Estimated by a model fitted to DFT

Compound	Method	Remark	W_sep [J/m2]
indium nitride (11-20) [P63mc] on an AlInN2 (010) [Pmc21] [wurtzite (10-10)] substrate	surrogate r²SCAN+rVV10	-	1.6
ZnPdF6 (01-12) [R-3] on a platinum tetrafluoride (100) [Fdd2] substrate	surrogate r²SCAN+rVV10	-	0.92
iridium monosilicide (010) [Pnma] on a Cu3Sn (001) [Pmmn] substrate	surrogate r²SCAN+rVV10	-	2.41
V3Ge (110) [Pm-3n] on a Co2MnGe (100) [Fm-3m] substrate	surrogate r²SCAN+rVV10	-	5.52
cobalt disilicide (110) [Fm-3m] on an iron carbide (010) [Pnma] substrate	surrogate r²SCAN+rVV10	-	4.21
P42/mnm TaO2(110) on I41/amd TiO2(101)	surrogate r²SCAN+rVV10	this method failed a lab check: work of separation	1.38
P63/mcm Zr5Si3(10-10) on P42/mnm MoO2(100)	surrogate r²SCAN+rVV10	-	3.04
TaMoN (001) [P4/nmm] on a strontium oxide (100) [Fm-3m] substrate	surrogate r²SCAN+rVV10	this method failed a lab check: work of separation	0.81
LaMg (111) [Pm-3m] on a molybdenum phosphide (0001) [P-6m2] substrate	surrogate r²SCAN+rVV10	-	3.18
TiN(001) on MoB(110) (α-MoB structure)	surrogate r²SCAN+rVV10	this method has passed no lab check, and failed one on pairs that react	1.9
Sr3SnO (110) [Pm-3m] on a RbSmSe2 (10-14) [R-3m] substrate	surrogate r²SCAN+rVV10	this method failed a lab check: work of separation	0.7
aluminum (111) [Fm-3m] on a ditungsten boride (101) [I4/mcm] substrate	surrogate r²SCAN+rVV10	-	3.99
Nb5Se4 (100) [I4/m] on a neodymium antimonide (100) [Fm-3m] substrate	surrogate r²SCAN+rVV10	-	0.48
cesium lead fluoride (110) [Pm-3m] on a barium magnesium tungstate (110) [Fm-3m] substrate	surrogate r²SCAN+rVV10	-	0.99
Fd-3m SrPd2(110) on Pnma CsPbBr3(010)	surrogate r²SCAN+rVV10	this method failed a lab check: work of separation	1.15
Au(111) on Sn-ended Ti2SnC(0001) (211 MAX structure)	surrogate r²SCAN+rVV10	this method has passed no lab check, and failed one on pairs that react	1.74